Values estimated by a neural network for possibly hypothetical materials (not calculations):

* Ir4 Sc3 Zn1 (Im-3m, cubic): ML-r²SCAN estimated band gap 0.0 eV
* Fe6 O12 W1 (R-3, rhombohedral): ML-HSE estimated band gap 3.2 eV